Estimated by a model fitted to DFT

formula & symmetry & system & theory & migration barrier [eV] \\
\hline
CdTe & F-43m & P migration by the interstitial mechanism, zinc-blende, charge -1 & surrogate r2SCAN meta-GGA & 0.71 \\